Within ML-HSE06, F on Se's site in MgHgSe2 [P-4m2] (remark: further charges may be stable) is found to have a transition level above valence band (+1/0) of 1.43 eV.